Values estimated by a neural network for materials that may not exist:

When the (100) facet of Co$_2$Cr$_3$O$_{12}$ (space group I$\bar{4}$) (from the bulk band edges) is calculated with ML-r²SCAN+U, the E$_{vac}$ − E$_{VBM}$ is 8.6 eV.

We ran ML-r2SCAN on the (100) facet of titanium dioxide (space group P4$_2$/nmc) (from the bulk band edges) and found that its E$_{vac}$ − E$_{VBM}$ is 7.2 eV.

We ran ML-r2SCAN on the (10-12) surface of Ti2ZnBaN4 (space group P6122) (from the bulk band edges) and found that its E$_{vac}$ − E$_{VBM}$ is 3.8 eV.

When the (11$\bar{2}$0) facet of N$_2$P$_2$S$_3$Se$_3$ (space group R3) (from the bulk band edges) is calculated with ML-HSE06, the E$_{vac}$ − E$_{VBM}$ is 6.4 eV.

When the (0001) surface of Ca4NH5 (space group R-3m) (from the bulk band edges) is calculated with ML-HSE06, the E$_{vac}$ − E$_{VBM}$ is 4.4 eV.

When the (100) facet of BiC$_2$KO$_6$ (space group P2$_1$) (from the bulk band edges) is calculated with ML-HSE06, the E$_{vac}$ − E$_{VBM}$ is 7.5 eV.

When the (10-12) surface of Ga8Sn3O16 (space group P-3m1) (from the bulk band edges) is calculated with ML-HSE06, the E$_{vac}$ − E$_{VBM}$ is 6.5 eV.

When the (130) facet of CuMgNbO$_4$ (copper magnesium niobium oxide) (space group Cmcm) (from the bulk band edges) is calculated with ML-HSE06, the E$_{vac}$ − E$_{VBM}$ is 5.9 eV.

When the (100) facet of Na$_2$NbO$_6$P (space group C2/c) (from the bulk band edges) is calculated with ML-r2SCAN, the E$_{vac}$ − E$_{VBM}$ is 5.9 eV.

We ran ML-HSE06 on the (011) facet of LiO$_4$SiY (space group P2$_1$/c) (from the bulk band edges) and found that its E$_{vac}$ − E$_{VBM}$ is 6.8 eV.

We ran ML-HSE06 on the (11$\bar{2}$0) facet of SnScO$_3$ (tin scandium oxide) (space group R3c) (from the bulk band edges) and found that its E$_{vac}$ − E$_{VBM}$ is 6.0 eV.

We ran ML-r2SCAN on the (10$\bar{1}$1) facet of MgPdF$_6$ (magnesium palladium fluoride) (space group R$\bar{3}$) (from the bulk band edges) and found that its E$_{vac}$ − E$_{VBM}$ is 10.3 eV.